# A fitted model's guesses for possibly hypothetical materials (not calculations)

Calculations on Ba4Sb2O (001) on a Cu2WS4 (001) substrate with ML-r2SCAN+rVV10 (remark: this method failed a lab check) yield a work of separation (WoS) of 0.43 J/m^2.
With ML-r2SCAN+rVV10, we obtain for BaO (100) on a KLuS2 (0001) substrate (remark: this method failed a lab check) a work of separation (WoS) of 0.35 J/m^2.
With ML-r2SCAN+rVV10, we obtain for Zr (10-11) on a Na2O (110) substrate (remark: this method failed a lab check) a work of separation (WoS) of 1.98 J/m^2.
Calculations on NaF (100) on a HfSe2 (0001) substrate with ML-r2SCAN+rVV10 (remark: this method failed a lab check) yield a work of separation (WoS) of 0.23 J/m^2.
With ML-r2SCAN+rVV10, we obtain for Pnma Cr3C2(001) on R-3m NaLuS2(10-14) (remark: this method failed a lab check) a work of separation (WoS) of 1.47 J/m^2.
Calculations on SnO (001) on a Nb3Sn (100) substrate with ML-r2SCAN+rVV10 (remark: this method failed a lab check) yield a work of separation (WoS) of 1.49 J/m^2.
Calculations on BiOCl (001) on an IrP3 (100) substrate with ML-r2SCAN+rVV10 (remark: this method failed a lab check) yield a work of separation (WoS) of 0.26 J/m^2.
Calculations on P63/mmc Zn(0001) on P-3m1 BaMg2As2(0001) with ML-r2SCAN+rVV10 (remark: this method failed a lab check) yield a work of separation (WoS) of 0.89 J/m^2.
Calculations on VP (10-10) on a cubic ZrO2 (111) substrate with ML-r2SCAN+rVV10 (remark: this method failed a lab check) yield a work of separation (WoS) of 0.86 J/m^2.
Calculations on Pm-3m LiTl(111) on F-43m ZnSe(110) with ML-r2SCAN+rVV10 (remark: this method failed a lab check) yield a work of separation (WoS) of 0.78 J/m^2.
Calculations on Zr3Al3C5 (0001) on a Ti8C5 (01-12) substrate with ML-r2SCAN+rVV10 (remark: this method failed a lab check) yield a work of separation (WoS) of 3.07 J/m^2.
With ML-r2SCAN+rVV10, we obtain for YZn (110) on a BaMg2P2 (0001) substrate, fit 2 (remark: this method failed a lab check) a work of separation (WoS) of 1.33 J/m^2.
With ML-r2SCAN+rVV10, we obtain for NaBr (110) on a ScN (100) substrate (remark: this method failed a lab check) a work of separation (WoS) of 0.34 J/m^2.
With ML-r2SCAN+rVV10, we obtain for Fm-3m Fe3Al(110) on F-43m LiZnP(110) (remark: this method failed a lab check) a work of separation (WoS) of 2.12 J/m^2.
With ML-r2SCAN+rVV10, we obtain for LaCrO3 (100) on a Ge (110) substrate (remark: this method failed a lab check) a work of separation (WoS) of 1.52 J/m^2.
Calculations on PdCoO2 (0001) on a NaN3 (01-12) substrate with ML-r2SCAN+rVV10 (remark: this method failed a lab check) yield a work of separation (WoS) of 1.24 J/m^2.